Machine-learning estimates for real and hypothetical materials:

ML-r2SCAN+rVV10 predicts that ordered Hf₀.₅Zr₀.₅Cl₄ in No. 9 has an elastic shear modulus of 8.6 GPa. ML-r2SCAN+rVV10 with HSE06 band edges predicts that the tin disulfide (0001) [P3̄m1]/Na₂HgO₂(110) [I4/mmm] heterointerface has a VBO (SnS₂ relative to Na₂HgO₂) of -1.23 eV.